Output of a DFT surrogate for real and hypothetical materials (not simulated directly).

[ML-r2SCAN+rVV10] R3m NiS(02-21) on P-4m2 Ga2AsP(100) [zincblende (110)], fit 3: dipole potential step across the interface = 0.56 eV